Estimates for ideal, clean interfaces

We ran ML-predicted r2SCAN+rVV10 on hexagonal Co(0001) on a LiI(100) substrate (remark: this method failed a lab check: work of separation) and found that its work of separation is 0.6 J m⁻².
When SmRh(110) on a NbIr(110) substrate is calculated with ML-predicted r2SCAN+rVV10, the work of separation is 3.77 J m⁻².